Surrogate-model predictions

When Pm-3m CuAu3(111) on Pm-3m ZrRu(100) is calculated with estimated r2SCAN+rVV10, the work of separation is 3.64 J/m². When CuAu(101) on an AlPO4(10−12) substrate is calculated with estimated r2SCAN+rVV10 (remark: this method failed a lab check: a work of adhesion's change between two substrates), the work of separation is 0.58 J/m². When P63/mmc Ta2GaC(0001) on Fm-3m Rb2S(110) is calculated with estimated r2SCAN+rVV10 (remark: this method failed a lab check: work of separation), the work of separation is 1.24 J/m². We ran estimated r2SCAN+rVV10 on Rh(001) on a Si-terminated CoSi(111) substrate (remark: this method has passed no lab check, and failed one on pairs that react) and found that its work of separation is 4.78 J/m². We ran estimated r2SCAN+rVV10 on the orthorhombic SrNbO3(010)/rock-salt LiF(100) interface (remark: this method failed a lab check: work of separation) and found that its work of separation is 1.35 J/m². When the fcc Ag(100)/cubic Li2S(111) interface is calculated with estimated r2SCAN+rVV10 (remark: this method failed a lab check: work of separation), the work of separation is 0.55 J/m². When the cubic MgPd(110)/cubic TmAu(110) interface is calculated with estimated r2SCAN+rVV10, the work of separation is 2.32 J/m². We ran estimated r2SCAN+rVV10 on the cubic YPd3(100)/tetragonal Ni3P(110) interface and found that its work of separation is 2.94 J/m².